Rough figures, taken from calculations and perturbed at random

formula	space group	case	functional	triple acceptor level (2−/3−) above E_v [eV]
HfO2	Pca21, orthorhombic	Sc_Hf–Si_Hf pair	approximate HSE06 hybrid DFT	5.09